Estimates for ideal, clean interfaces

Formula  Theory  Remark  Work of separation [J/m²]
Pm-3m NbO(110) on Fm-3m LaSe(100)  ML-r2SCAN+rVV10  -  1.17
Fd-3m LuIr2(110) on a Pm-3m BaSnO3(110) substrate  ML-r2SCAN+rVV10  this method failed a lab check: work of separation  2.95
Fm-3m LaBi(100) on a P4/mmm CoPt(001) substrate  ML-r2SCAN+rVV10  -  2.51
I4/mcm Ta2Si(101) on an Ibam Ba2ZnAs2(110) substrate  ML-r2SCAN+rVV10  this method failed a lab check: work of separation  1.36
P4/mbm Mo3B2(110) on a P63mc MgTe(10-10) substrate  ML-r2SCAN+rVV10  this method failed a lab check: work of separation  1.69
P63/mmc MnSb(10-10) on a Pnma LaInO3(001) substrate  ML-r2SCAN+rVV10  this method failed a lab check: work of separation  1.31
P63/mmc Ti2AlC(0001) on a Pnma La2TiO5(100) substrate  ML-r2SCAN+rVV10  this method failed a lab check: work of separation  2.52
P63/mmc Zr2InN(0001) on P42/mnm TiO2(101)  ML-r2SCAN+rVV10  this method failed a lab check: work of separation  3.28
Cmcm LaRh(010) on a P-6m2 MoP(10-11) substrate  ML-r2SCAN+rVV10  -  2.63
Fm-3m Ag(100) on a R-3 Pd20Te7(01-12) substrate  ML-r2SCAN+rVV10  -  2.12
Fd-3m YNi2(110) on an I41md NbAs(001) substrate  ML-r2SCAN+rVV10  -  4.32
Pna21 ZnSiN2(100) on a Pmn21 Cu3AsS4(110) substrate  ML-r2SCAN+rVV10  -  1.02
P63/mmc PtSn(10-11) on an I-42d ZnSnP2(110) substrate  ML-r2SCAN+rVV10  this method failed a lab check: work of separation  1.65
Pbcn Mo2C(010) on a Fm-3m Au(110) substrate  ML-r2SCAN+rVV10  -  3.14
Pm-3m MgPd(110) on Fm-3m ZrO2(111)  ML-r2SCAN+rVV10  this method failed a lab check: work of separation  1.08
C2/c Ta2O5(100) on a Cmcm Ca3VN3(010) substrate  ML-r2SCAN+rVV10  -  1.84
R-3m AgScO2(01-12) on a Fm-3m RbCl(100) substrate  ML-r2SCAN+rVV10  -  0.46
Fd-3m LuIr2(110) on a P2/c Lu2WO6(001) substrate  ML-r2SCAN+rVV10  this method failed a lab check: work of separation  2.68
I-4 Ni3P(110) on P6/mmm ThNi2(0001)  ML-r2SCAN+rVV10  -  3.5
P-3m1 Ti2O(01-11) on a Fd-3m ZnAl2O4(100) substrate  ML-r2SCAN+rVV10  this method failed a lab check: work of separation  3.22
P6222 NbGe2(10-11) on a R-3c Al2O3(11-23) substrate  ML-r2SCAN+rVV10  this method failed a lab check: work of separation  1.62
Fm-3m K2S(110) on a F-43m NbRuSb(110) substrate  ML-r2SCAN+rVV10  -  1.02
Im-3m Ta(110) on a C2/m NbAs2(20-1) substrate  ML-r2SCAN+rVV10  -  4.69
Ni(111)/BaO-terminated cubic perovskite-structured BaSnO3(001) interface  ML-r2SCAN+rVV10  this method failed a lab check: a work of adhesion's change between two substrates  0.84
F-43m ZnSe(110) on an I-42d ZnSnP2(110) substrate  ML-r2SCAN+rVV10  -  1.43
Fm-3m Cs2GeF6(110) on a Fm-3m NaI(110) substrate  ML-r2SCAN+rVV10  -  0.31
Pnma SrZrO3(001) on a Pm-3m UO3(110) substrate  ML-r2SCAN+rVV10  -  2.34
Fm-3m Be2C(111) on a Pm-3m TlCl(110) substrate  ML-r2SCAN+rVV10  -  0.48
P63/mmc Ti(0001) on a Fd-3m Ti2C(100) substrate  ML-r2SCAN+rVV10  -  3.73
Fe(110) on SrO(110) (rock salt structure)  ML-r2SCAN+rVV10  this method failed a lab check: a work of adhesion's change between two substrates  1.51
P213 PtAl(100) on a P63/mmc Cr2AlC(0001) substrate  ML-r2SCAN+rVV10  -  4.06
P4/nmm TaMoN(001) on a P4/nmm LaOCl(001) substrate  ML-r2SCAN+rVV10  this method failed a lab check: work of separation  0.53